KSe2 (space group I-42d) was studied in ML-r2SCAN+rVV10, where its effective mass of holes equals 4.3 m_0.

Within ML-r2SCAN+rVV10, Hf3N2 (01-15) (space group R-3m) is found to have a surface energy σ of 2.10 J/m².

the Ti3Pt/a-HfSiO4 interface, with 4.5 interfacial O atoms per nm² was studied in ML-r²SCAN (remark: a learned potential made the glass; this method failed a lab check), where its effective work function equals 4.09 eV.

Within ML-r2SCAN+rVV10, a hexagonal CdS (11-20)/NdN (100) junction (remark: this method failed a lab check) is found to have a work per unit area to separate the interface into two free surfaces of 0.78 J/m².

amorphous Y0.44Si0.29Al0.2Hf0.07O1.68 was studied in ML-r2SCAN+rVV10 (remark: a learned potential made the glass), where its Young modulus equals 107 GPa.

Within ML-r²SCAN, Al21Tl3Ag2Sn12 (space group P63/mmc) is found to have a formation energy of 0.11 eV/atom.

Within ML-r²SCAN, Rb2Na4TmNpF14 (space group C2) is found to have an ε_inf of 2.12.

Within ML-r²SCAN, MgAlBO4 (space group Pnma) is found to have a modulus of rigidity (G) of 129 GPa.

MgTe (10-10) on top of Bi2Se3 (0001) was studied in ML-r2SCAN+rVV10 with HSE06 band edges, where its VBM of MgTe relative to Bi2Se3 equals 0.15 eV.

amorphous Ga11Ge5Te57S27 was studied in ML-HSE06 (remark: a learned potential made the glass), where its estimated Eg excluding tail states equals 1.40 eV.

Within ML-r²SCAN, CuHfSnO5 (space group P2_12_12_1) (at 300 K) is found to have a κL (isotopically pure) of 3.9 W/m-K.

P42/nmc HfO2(100) on F-43m DyNiSb(110) was studied in ML-r2SCAN+rVV10 with HSE06 band edges (remark: 4f levels left out), where its VBM of HfO2 relative to DyNiSb equals -4.41 eV.

the Sr0.5Ca0.5ZrO3/SrSnO3 heterojunction grown on PbGeO3(001) was studied in an ML model of a dielectric-dependent hybrid with spin–orbit coupling (remark: this method failed a lab check), where its VBM of Sr0.5Ca0.5ZrO3 relative to SrSnO3 equals 0.36 eV.

Within ML-HSE06+D3, Nb2WMo2O14 (space group Cm) is found to have an estimated bandgap energy of 3.05 eV.

LaZrBi2Pd11 (space group P4/mmm) was studied in ML-r²SCAN, where its formation energy equals -0.54 eV/atom.

Within ML-r²SCAN, the crystalline NiV/a-HfO2 interface, with 7 interfacial O atoms per nm² (remark: a learned potential made the glass) is found to have an unrelaxed Wad of 3.14 J/m².

CoSn2F6 (space group P-1) was studied in ML-HSE06, where its ε_inf equals 3.03.

Within ML-r2SCAN+rVV10, a neutral silicon vacancy defect in Sr3SiSe (space group Pnma) (Si-rich) is found to have a defect formation enthalpy ΔHf of 2.42 eV.

Within ML-r2SCAN+rVV10, monolayer Sb2Te3 on TiSe2 is found to have a work per unit area to rigidly separate the interface of 0.27 J/m².

Within ML-r²SCAN, a dilute Zn solute in Mo (space group Pm-3n) is found to have a dissolution energy from the elemental solute of 0.27 eV.

Within ML-HSE06, IrTe6I3 (space group R-3c) is found to have an estimated bandgap energy of 1.43 eV.

Within ML-r2SCAN+rVV10 with HSE06 band edges, CaO2 (001) on top of PtS (101) is found to have a VBM of CaO2 relative to PtS of -1.39 eV.

Ba3Ga2PaO9 (space group P-6m2) was studied in ML-r2SCAN+U (remark: without LO-TO splitting), where its highest phonon wavenumber at q = 0 (without LO–TO splitting) equals 750 cm^-1.

Within an ML model of a learned potential, amorphous Al0.57Ti0.43O1.715 is found to have a volumetric mass density of 3.66 g/cc.